# Approximate values from a learned model for possibly hypothetical materials (not first-principles results)

Formula, Theory, Remark, Result
melt-quenched amorphous Sc0.67Si0.17Mg0.16O1.51, ML-DFT-r2SCAN, a learned potential made the glass, predicted gap with tail states 4.13 eV
FePt(100) [P4/mmm]/Mo5Si3(100) [I4/mcm], ML-r2SCAN+rVV10, this method failed a lab check, ideal work of separation 4.57 J/m²